{"compound": "Er3Si6TcIr6Ru3", "space_group": "I4/mmm, tetragonal", "method": "ML-r2SCAN", "E_form [eV/atom]": -0.97}
{"compound": "YbPdInGa", "space_group": "Pnma, orthorhombic", "method": "ML-r2SCAN", "E_form [eV/atom]": -0.73}